# Approximate values from a learned model for materials that may not exist

[ML-r²SCAN] LiBa2Ni2N3 [No. 15]: hole mass = 2.8 m0
[ML-r2SCAN+U] Pt2CrTiO6 [No. 21]: shear elastic modulus = 81 GPa
[ML-r2SCAN+rVV10] MgFe2Co2TeSe8 [No. 148]: formation enthalpy = -0.4 eV/atom
[ML-r²SCAN] amorphous SiO2/HfO2 gate stack with 50% Gd–50% Yb oxide dipole layer (remark: a learned potential made the glass; this method failed a lab check; the HfO2 is largely crystalline): ΔVt = -0.37 V
[an ML model of a learned potential] a-Ga0.05Ge0.14Se0.81: specific mass = 4.1 g/cm3
[ML-r²SCAN] La10Si8O3 [No. 191], neutral oxygen monovacancy (VO), O-rich: ΔE_f = 6.2 eV
[ML-r2SCAN+U+rVV10] CdMn2Br6 [No. 61]: effective mass of electrons = 0.4 m0
[ML-HSE] CsNa2BO3 [Pmmn], interstitial B (remark: further charges may be stable): (0/-1) defect level above the top of the valence band = 4.3 eV